Machine-learning estimates, not calculations

crystal; space group; system; theory; energy barrier for diffusion (excluding formation) [eV]
TiO2; I41/amd; vacancy-mediated I diffusion, anatase, on O's site, paired with a vacancy of O, charge +3; ML-r2SCAN; 2.23